According to ML-r2SCAN+rVV10 with HSE06 band edges, the Sr2NBr(0001) (R-3m)/Cu2CdGeSe4(001) (I-42m) heterojunction has a conduction band step from the substrate to the film of 1.45 eV. According to ML-r²SCAN, tetragonal La4YPd9 in #123 has a root-mean-square Fermi velocity of 5.14 ×10⁵ m/s. According to ML-r²SCAN, hexagonal Ca5Ba2Al3Pd in #187 has an unscreened Drude plasma energy of 2.02 eV. At the ML-r2SCAN+U shifted to the HSE06 gap level, triclinic BaSrGdF7 in #2 shows a zero-frequency electronic birefringence Δn(0) of 0.0102. At the ML-r²SCAN level, HfZrMn4 in P63mc shows a DOS at the Fermi level of 0.511 per eV per atom. According to ML-HSE06, rhombohedral Cu4GeP10 in #160 has a sub-gap reflectivity R of 0.308. At the ML-r2SCAN+U level, monoclinic Ba6CuRu2O12 in #12 shows a specific heat c_v at 298 K of 0.345 J/(g K). According to ML-r²SCAN, monoclinic Ge2TeSe in #6 (at 300 K) has a heat-capacity-weighted relative anharmonic linewidth (% of phonon frequency) of 2.29. At the ML-r²SCAN level, orthorhombic Ba3In2GeSi in #44 shows an absorptive part ε_2 of the interband dielectric function averaged from 800 to 2500 nm of 10.5. At the ML-r2SCAN+U level, triclinic Zr11VO24 in #1 shows a C12 of 152 GPa. At the ML-r2SCAN+U and HSE06 level, orthorhombic Ba2(TeO3)F2 in #62 shows an optical polarizability of 14.0 Å³ per formula unit. At the ML-r²SCAN level, tetragonal SrCa2GaO in #123 shows a ρλ product along the best axis of 19.8 ×10⁻¹⁶ Ω m². According to ML-r2SCAN with HSE06's shift, amorphous Ni61Zn24Zr15 oxide (remark: a learned potential made the glass; this method failed a lab check) has a refractive index (633 nm) of 2.051. According to ML-r²SCAN, Sc5As4N in R-3m has a minimum unscreened plasma frequency of 1.80 eV. At the ML-HSE06 level, LaZn3As3 in Pnma shows an estimated direct band gap of 0.73 eV. According to ML-HSE06, AgAlSeS in Pmm2 has an estimated band gap with SOC of 2.09 eV. According to ML-r²SCAN, SrGa2(SeO3)4 in P-1 has an estimated hydrostatic deformation potential of the lowest direct gap (dE/d ln V) of 0.24 eV. At the ML-r²SCAN level, orthorhombic OsAs in #62 shows a Debye characteristic temperature from the first moment of the phonon spectrum of 326 K. According to ML-r²SCAN, monoclinic Ti3Sb4 in #12 has a worst-axis resistivity scaling figure of merit ρ_0 × λ of 47.1 ×10⁻¹⁶ Ω m². At the ML-r2SCAN+U level, monoclinic Pb2V5O12 in #13 shows a magnon bandwidth W of 26 meV. At the ML-r²SCAN level, Ba2In2Sn in C2/m shows an imaginary part of the interband dielectric function at 0.75 eV of 17.4. According to ML-r²SCAN, the (001) orthorhombic AuPdGaO4 surface in #74 (from the bulk band edges) has a conduction band minimum below the vacuum level of 5.74 eV. At the ML-r2SCAN+rVV10 level, triclinic Ge7H14ClNS2Sn in #2 shows a heat of formation with spin-orbit effects included of -0.14 eV/atom. According to ML-r2SCAN+rVV10, monoclinic AuMo(CrO4)F2 in #14 has a magnetic energy difference ΔE = E_other − E_FM (lowest-energy other order) of -7 meV per magnetic atom. According to ML-r²SCAN, rhombohedral Ca3Ni2PdPt6 in #166 has a C44 of 53.3 GPa. According to ML-r²SCAN, tetragonal NiPdZn2 in #123 has an imaginary part of the interband dielectric function at 2 eV of 13.8. According to ML-r²SCAN, a neutral V_N center in tetragonal ReAgGeN in #129 has a net magnetic moment of the vacancy supercell relative to the pristine supercell of -0.001 μ_B. According to ML-r2SCAN shifted to the HSE06 gap, monoclinic Ga3AlN4 in #8 has a refractive index at a wavelength of 589 nm of 2.21. At the ML-r²SCAN level, orthorhombic SrScPO in #26 shows a universal anisotropy of 1.63. According to ML-r²SCAN, orthorhombic Sn3Pd7 in #65 has a Young's modulus of 114 GPa. At the ML-r²SCAN level, tetragonal ZnIn2F4 in #139 shows an energy distance from the lowest conduction band to the next of 0.77 eV. At the ML-r²SCAN level, Y3Zr4Al8Ga4Au2 in I-4m2 shows a C13 of 58 GPa.